# Learned estimates of DFT results for known or invented materials

Compound  Space group  Theory  Heat capacity per unit mass at constant volume and 298 K [J g⁻¹ K⁻¹]
cubic Mn2Zr3O8 (manganese zirconium oxide)  P4332  ML-r²SCAN+U  0.495